Estimates from a network trained on simulations for known or invented materials (not first-principles results)

formula; symmetry; system; functional; remark; result
Cu2Cd3Cl8; C2/m; -; ML-r2SCAN+rVV10 shifted to the HSE06 gap; -; α_dir(589 nm) 0 per μm
PbVO3(OH); P-1; -; ML-r2SCAN+rVV10 shifted to the HSE06 gap; -; static refractive index n(0) 2.1
HgZn3Se4; P-43m; -; ML-r2SCAN meta-GGA; -; energy harvesting figure of merit in the optimum orientation 0.2 GPa
(10-10) Cu2MgTe2 surface; P-3m1; -; ML-r2SCAN+rVV10; -; estimated electronic band gap of the surface 0.7 eV
SrZn2MoN4; I-42d; -; ML-r2SCAN meta-GGA; -; estimated smallest direct gap 2.0 eV
SnO; P4/nmm; point defect Li_Sn, under the most favorable growth conditions for the defect; ML-r2SCAN+rVV10 with HSE06 band edges; further charges may be stable; E_form at the VBM (q = 0) 0.5 eV
La3Ni7Au2; R-3m; -; ML-r2SCAN meta-GGA; -; universal anisotropic index 0.4
Na2CdSiSe2S2; Fmm2; -; ML-r2SCAN meta-GGA; -; electron DOS effective mass 0.3 m0
C2/m CuAl(001) on Fm-3m ZrN(100), fit 2; -; -; ML-r2SCAN+rVV10; -; interfacial contact potential 2.3 eV
LaHfPt2; P4/mmm; -; ML-r2SCAN meta-GGA; -; imaginary dielectric function ε_2 (interband only) at 0.5 eV 43
Hf3YGa4; P4/mmm; -; ML-r2SCAN meta-GGA; -; spectral width of the indefinite-permittivity range 0.00 eV
SrMg9Al3; C2/m; -; ML-r2SCAN meta-GGA; -; smallest principal plasma frequency 4.2 eV
TiV2S6; C2/m; -; ML-r2SCAN+rVV10; -; Debye temperature 324 K
BaOsIrP2; I-4m2; -; ML-r2SCAN meta-GGA; -; cohesion energy calculated with SO coupling 5.5 eV per atom
Ti4Fe2Au3; I4mm; -; ML-r2SCAN meta-GGA; -; P(E_F) -3 %
RaPtCrO6; P312; -; ML-r2SCAN meta-GGA; -; electron DOS effective mass 7 m0